# Neural-network predictions for possibly hypothetical materials (not calculations)

We ran ML-r2SCAN on amorphous Si93Ni7 oxynitride with 44% N (remark: a learned potential made the glass) and found that its static dielectric constant ε_0 is 6.2. We ran ML-r2SCAN on Zr4Mn2Sb2MoPt2 (F-43m) and found that its bulk elastic modulus is 143 GPa. When a dilute Sb dopant in gold (Fm3̄m) is calculated with ML-r2SCAN, the solution energy E_sol (elemental solute reference) is 0.6 eV. When C₁₅H₁₀CsNO₄ (P1̄) is calculated with ML-GW (G0W0@r2SCAN), the estimated electronic band gap is 4.5 eV. We ran ML-r2SCAN+U on Au₃O₄F₂ (P1̄) and found that its CBM effective mass is 2.2 m0. When intermetallic Ag₄GaAl₇ (P3̄m1) is calculated with ML-r2SCAN, the estimated electronic band gap is 0.0 eV. We ran ML-r2SCAN on crystalline Mo₃Ni on amorphous HfO₂, with 2 interfacial O atoms per nm² (remark: a learned potential made the glass) and found that its work of adhesion W_ad for rigid separation is 2.8 J m-2. When Li₃Sr₃GaP₄ (lithium strontium gallium phosphide) (Amm2) is calculated with ML-r2SCAN and r2SCAN+rVV10, the static dielectric constant is 15.